Estimated by a model fitted to DFT

Q: What does ML-estimated r2SCAN+rVV10 give for RuAl(110) deposited on Nb21S8(110)?
A: The W_sep is 4.1 J m-2.

Q: What does ML-estimated r2SCAN+rVV10 give for NiB(111) deposited on PtCoO2(0001)?
A: The W_sep is 5.4 J m-2.

Q: What does ML-estimated r2SCAN+rVV10 give for P6/mmm YSi2(10-10) on Pm-3m Ti3AlN(100)?
A: The W_sep is 3.6 J m-2.

Q: What does ML-estimated r2SCAN+rVV10 give for Cu(001)/Al2SiO5(101) (remark: this method failed a lab check: a work of adhesion's change between two substrates)?
A: The W_sep is 0.8 J m-2.

Q: What does ML-estimated r2SCAN+rVV10 give for NdBO3(100) deposited on AlGaN2(100) [wurtzite (11-20)]?
A: The W_sep is 1.8 J m-2.

Q: What does ML-estimated r2SCAN+rVV10 give for Pb(111)/RuO2(110) (remark: this method has passed no lab check, and failed one on pairs that react)?
A: The W_sep is 1.4 J m-2.

Q: What does ML-estimated r2SCAN+rVV10 give for Pnma SrRuO3(010) on I4/mmm Sr2ZnN2(001) (remark: this method failed a lab check: work of separation)?
A: The W_sep is 3.7 J m-2.

Q: What does ML-estimated r2SCAN+rVV10 give for Nb5B6(010) deposited on CaTe(100) (remark: this method failed a lab check: work of separation)?
A: The W_sep is 1.7 J m-2.

Q: What does ML-estimated r2SCAN+rVV10 give for RhSi(100) deposited on V5Si3(100)?
A: The W_sep is 4.5 J m-2.

Task: estimate the ML-estimated r2SCAN+rVV10 result for ThN(100) deposited on MoN(10-10).
Answer: W_sep 3 J m-2

Q: What does ML-estimated r2SCAN+rVV10 give for ZrSi2(010) deposited on AgLaOS(001) (remark: this method failed a lab check: work of separation)?
A: The W_sep is 2.4 J m-2.

Q: What does ML-estimated r2SCAN+rVV10 give for I-42d AgInTe2(001) on P4/nmm NdOCl(001)?
A: The W_sep is 0.2 J m-2.

Task: estimate the ML-estimated r2SCAN+rVV10 result for P3112 V6C5(0001) on Pm-3m MgPd(110).
Answer: W_sep 3.1 J m-2

Q: What does ML-estimated r2SCAN+rVV10 give for ScGe2(010) deposited on BiOCl(001) (remark: this method failed a lab check: work of separation)?
A: The W_sep is 1.1 J m-2.

Task: estimate the ML-estimated r2SCAN+rVV10 result for Xe(100) deposited on SrTe(100).
Answer: W_sep 0.1 J m-2

Task: estimate the ML-estimated r2SCAN+rVV10 result for K(110)/Y2SiO5(001) (remark: this method failed a lab check: a work of adhesion's change between two substrates).
Answer: W_sep 0.6 J m-2

Task: estimate the ML-estimated r2SCAN+rVV10 result for MgNb2O6(100) deposited on AgCoO2(0001).
Answer: W_sep 1.6 J m-2

Task: estimate the ML-estimated r2SCAN+rVV10 result for Li(110)/NbC(001) (remark: this method has passed no lab check, and failed one on pairs that react).
Answer: W_sep 1.7 J m-2

Task: estimate the ML-estimated r2SCAN+rVV10 result for I-43d Cu15Si4(110) on Fm-3m Th(110).
Answer: W_sep 3.3 J m-2

Q: What does ML-estimated r2SCAN+rVV10 give for Ta2GaC(0001) deposited on BeTe(111)B (remark: this method failed a lab check: work of separation)?
A: The W_sep is 2.1 J m-2.

Task: estimate the ML-estimated r2SCAN+rVV10 result for P63/mmc PdTe(10-10) on Pnma CaZrO3(100) (remark: this method failed a lab check: work of separation).
Answer: W_sep 0.6 J m-2

Task: estimate the ML-estimated r2SCAN+rVV10 result for ScSi(001) deposited on FeNi3(100).
Answer: W_sep 3.9 J m-2

Task: estimate the ML-estimated r2SCAN+rVV10 result for Mo2N(001) deposited on BeSiN2(100) (remark: this method failed a lab check: work of separation).
Answer: W_sep 2.5 J m-2

Task: estimate the ML-estimated r2SCAN+rVV10 result for NbGe2(10-10) deposited on tetragonal MoO2(100).
Answer: W_sep 1.7 J m-2

Task: estimate the ML-estimated r2SCAN+rVV10 result for Ta(111) deposited on Tl(0001).
Answer: W_sep 2.3 J m-2

Q: What does ML-estimated r2SCAN+rVV10 give for TiB2(10-12) deposited on Ta3Al2C(100)?
A: The W_sep is 4.3 J m-2.

Task: estimate the ML-estimated r2SCAN+rVV10 result for Hf5Te4(100) deposited on Cr(111).
Answer: W_sep 1.8 J m-2

Task: estimate the ML-estimated r2SCAN+rVV10 result for Ta3AlC2(0001) deposited on TlSbTe2(0001) (remark: this method failed a lab check: work of separation).
Answer: W_sep 1.2 J m-2

Task: estimate the ML-estimated r2SCAN+rVV10 result for Ta2Si(112) deposited on Pm(0001).
Answer: W_sep 3.1 J m-2

Q: What does ML-estimated r2SCAN+rVV10 give for Pd4S(100) deposited on CaGa2As2(10-14) (remark: this method failed a lab check: work of separation)?
A: The W_sep is 2.1 J m-2.

Q: What does ML-estimated r2SCAN+rVV10 give for hexagonal MoS2(0001) deposited on SnSe(100) (Pnma)?
A: The W_sep is 0.4 J m-2.

Q: What does ML-estimated r2SCAN+rVV10 give for Im-3m Li(111) on Fm-3m VN(100)?
A: The W_sep is 1.7 J m-2.